Estimated by a model fitted to DFT

estimated HSE06 run on SiGe, ordered as zinc blende (the real alloy is random), O_Si-S_Si complex (remark: shallow levels aren't counted) finished: thermodynamic charge transition level (+1/0) from the valence band = 0.51 eV
ML-HSE06 run on diamond-cubic Ge, first-neighbour pair formed by substitutional F on the Ge site and the Al-on-Ge substitution (remark: shallow levels aren't counted) finished: 0/-1 level relative to the VBM = 0.69 eV
surrogate HSE06 run on InGaZnO4 (P2/m), nearest-neighbour configuration of K on the In sublattice and one Li atom in place of a host Ga atom, an ordered alloy (remark: shallow levels aren't counted) finished: 0/-1 thermodynamic level (from VBM) = 1.2 eV
surrogate HSE06 run on wurtzite AlN, single Ti atom replacing Al in the first coordination shell of substitutional P on the Al site (remark: shallow levels aren't counted) finished: transition level above valence band (+2/+1) = 3.56 eV
ML-estimated HSE06 run on monoclinic HfO2, Be_Hf-Ca_Hf complex (remark: shallow levels aren't counted) finished: E(-1/-2) − E_VBM = 1.41 eV
ML-HSE06 run on β-SiC, complex of a Be_Si substitution and gallium in place of one silicon atom (remark: shallow levels aren't counted) finished: (0/-1) level measured from the valence band maximum = 0.37 eV
ML-estimated HSE06 run on zinc-blende InP, nearest-neighbour configuration of one H atom in an interstitial position and one Ag atom in place of a host In atom (remark: shallow levels aren't counted) finished: thermodynamic 0/-1 level above the valence band = 0.2 eV
ML-predicted HSE06 run on HfZrO4 (Pc), substitutional Te on the O site and Ba on the Zr sublattice on neighbouring sites, an ordered alloy (remark: shallow levels aren't counted) finished: energy of the -2/-4 transition above the valence band top = 5.43 eV
estimated HSE06 run on Si2N2O (Cmc21), F on N's site next to Na on Si's site (remark: shallow levels aren't counted) finished: (+1/0) level measured from the valence band maximum = 1.65 eV
ML-estimated HSE06 run on β-Ga2O3, Ba on the Ga sublattice directly beside the Li-on-Ga substitution (remark: shallow levels aren't counted) finished: thermodynamic charge transition level (0/-1) from the valence band = 1.74 eV
estimated HSE06 run on rhombohedral LaAlO3, hafnium in place of one aluminum atom next to an extra, interstitial manganese atom (remark: shallow levels aren't counted) finished: transition level above valence band (+3/+2) = 2.49 eV
ML-HSE06 run on sapphire (Al2O3), C_Al-S_O pair (remark: shallow levels aren't counted) finished: -2/-3 level, VBM-referenced = 6.21 eV
estimated HSE06 run on α-quartz SiO2, F_O-N_i pair (remark: shallow levels aren't counted) finished: +2/+1 charge-state transition energy above the VBM = 0.58 eV
estimated HSE06 run on bulk 2H-MoS2, complex of Cl on the S site and Mo replacing a S atom (remark: shallow levels aren't counted) finished: transition level above valence band (+2/+1) = 0.23 eV
estimated HSE06 run on diamond cubic Si, extra Si atom between lattice sites paired with a single Si interstitial at nearest-neighbour distance (remark: shallow levels aren't counted) finished: position of the +1/0 level above the VBM = 0.37 eV
ML-estimated HSE06 run on h-BN, Li at a B site next to substitutional Si on the N sublattice (remark: shallow levels aren't counted) finished: thermodynamic 0/-1 level above the valence band = 3.08 eV
ML-estimated HSE06 run on zinc-blende GaSb (F-43m), substitutional W on the Ga site with the Mo_Ga substitutional defect as its nearest neighbour (remark: shallow levels aren't counted) finished: thermodynamic +2/+1 level above the valence band = 0.11 eV
estimated HSE06 run on ZrSiO4 (I41/amd), nearest-neighbour pair of one C atom in place of a host Zr atom and the Zr monovacancy (remark: shallow levels aren't counted) finished: ε(+2/+1) − E_V = 0.31 eV
surrogate HSE06 run on hafnon, HfSiO4, B on Si's site next to Zn on Si's site (remark: shallow levels aren't counted) finished: transition level above valence band (-1/-2) = 1.96 eV
ML-predicted HSE06 run on bixbyite In2O3 (Ia-3), Si on In's site next to interstitial Fe (remark: shallow levels aren't counted) finished: ε(+2/+1) − E_V = 2.32 eV
ML-estimated HSE06 run on bixbyite Sc2O3, nearest-neighbour pair of a single Nb atom replacing Sc and a single P atom replacing O (remark: shallow levels aren't counted) finished: E(+1/0) − E_VBM = 4.21 eV
ML-estimated HSE06 run on cubic diamond (C), Br_C-Na_i pair (remark: shallow levels aren't counted) finished: transition level above valence band (+2/+1) = 2.08 eV
ML-predicted HSE06 run on monoclinic ZrO2, P on Zr's site next to Sn on Zr's site (remark: shallow levels aren't counted) finished: transition level above valence band (+1/-1) = 3.94 eV
ML-predicted HSE06 run on tetragonal SrTiO3, nearest-neighbour pair of substitutional Li on the Sr site and one Fe atom in place of a host Ti atom (remark: shallow levels aren't counted) finished: transition level above valence band (-2/-3) = 3.15 eV
estimated HSE06 run on rock-salt MgO, F_O-O_Mg complex (remark: shallow levels aren't counted) finished: energy of the +3/+2 transition above the valence band top = 1.57 eV
ML-predicted HSE06 run on zinc-blende GaAs, F on As's site next to S on As's site (remark: shallow levels aren't counted) finished: +3/+1 thermodynamic level (from VBM) = 0.33 eV
ML-DFT-HSE06 run on wurtzite BeO (P63mc), Se on O's site next to interstitial vanadium (V, which isn't a vacancy) (remark: shallow levels aren't counted) finished: (+2/+1) double donor level above the valence band = 4.42 eV
ML-predicted HSE06 run on β-Si3N4, nearest-neighbor pair of interstitial H and a Zr atom occupying a Si site (remark: shallow levels aren't counted) finished: +1/-1 level relative to the VBM = 3.01 eV
ML-estimated HSE06 run on wurtzite GaN, nearest-neighbour pair of the O_N substitutional defect and one Mo atom in place of a host Ga atom (remark: shallow levels aren't counted) finished: +1/0 thermodynamic level (from VBM) = 2.98 eV
ML-HSE06 run on bixbyite Y2O3, substitutional Zr on the Y site next to the Li_Y substitutional defect (remark: shallow levels aren't counted) finished: ε(-1/-2) above the valence band maximum = 5.55 eV
surrogate HSE06 run on cuprite Cu2O, Ga on Cu's site next to Na on Cu's site (remark: shallow levels aren't counted) finished: +2/+1 charge-state transition energy above the VBM = 0.72 eV